Surrogate-model predictions

We ran ML-estimated HSE on H in an interstitial position next to Te substituting for O in m-hafnium oxide and found that its pairing energy for EF = Ev + Eg/2 (> 0 is attractive) is 0.49 eV.

When Ti on Si's site next to interstitial Cl in 4H-SiC [P63mc] is calculated with ML-HSE (remark: shallow levels aren't counted), the transition level ε(-/0) measured from the VBM is 2.5 eV.

We ran surrogate HSE on Li in an interstitial position next to Si substituting for Al in θ-alumina and found that its pairing energy for n-type limit, EF = Ec (> 0 is attractive) is 1 eV.

When vanadium migration by the interstitial mechanism in SiO2 [P3221] (α-quartz, charge 0) is calculated with surrogate HSE, the migration barrier is 0.9 eV.